Estimates for ideal, clean interfaces

{"compound": "Ni(111) on NiSi(011) (MnP structure)", "method": "ML-predicted r2SCAN+rVV10", "remark": "this method has passed no lab check, and failed one on pairs that react", "work of separation [J m⁻²]": 3.9}